Estimates, from a fitted model

BiHf: ML-estimated formation enthalpy = -0.58 eV/atom
BaN: ML-estimated stiffness coefficient C11 = 49.8 GPa